## K3Ag3Ir2F12 (Cmce)
ML-hybrid DFT (HSE06) results
predicted band gap: 2.99 eV

## BaHfGe2O7 (C2)
ML-hybrid DFT (HSE06) results
predicted band gap: 5.57 eV

## Sr12Nb2Zn3Sn2O22 (C2/m)
ML-hybrid DFT (HSE06) results
predicted band gap: 2.36 eV

## Au3BO4 (C2)
ML-hybrid DFT (HSE06) results
predicted band gap: 0.84 eV

## KNa12Sn2MoO24 (R-3)
ML-hybrid DFT (HSE06) results
predicted band gap: 2.27 eV

## TmAgS2 (Pnma)
ML-hybrid DFT (HSE06) results
remark: 4f levels left out
predicted band gap: 2.78 eV

## Cd3Sb4Te4Cl4 (I-42d)
ML-hybrid DFT (HSE06) results
predicted band gap: 1.02 eV

## ThCuSe3 (R-3)
ML-G0W0 with spin-orbit coupling results
predicted band gap: 1.70 eV

## La3SnRu3Pt2N3 (Pc)
ML-hybrid DFT (HSE06) results
predicted band gap: 0.00 eV

## CrIO5 (P2_1)
ML-hybrid DFT (HSE06) results
predicted band gap: 2.67 eV

## Na6IrO6 (R-3)
ML-G0W0 with spin-orbit coupling results
predicted band gap: 2.50 eV

## Sr2SiO4 (Pnma)
ML-hybrid DFT (HSE06) results
predicted band gap: 5.66 eV

## In4Al4O11 (P2/m)
ML-DD-r2SCANH results
predicted band gap: 3.51 eV

## Ba3GaAl2O8 (C2/m)
ML-hybrid DFT (HSE06) results
predicted band gap: 2.52 eV

## K2SiB4O9 (C2)
ML-hybrid DFT (HSE06) results
predicted band gap: 6.79 eV

## Fr4CdGaTe4 (I222)
ML-hybrid DFT (HSE06) results
predicted band gap: 1.36 eV